Estimates, from a fitted model

Each compound, then its ML-estimated melting point [kelvins]
Ni3Pt2: 1700
zinc cobalt antimonide Zn2CoSb: 1100
rubidium palladium bromide Rb3PdBr5: 730
Zn4P2O9: 1400
Rb3CeFe3Br6Cl6: 780
SrIn2Sb6S13: 930
MgSn0.8C0.2O3: 1900
silver gadolinium telluride AgGdTe2: 1400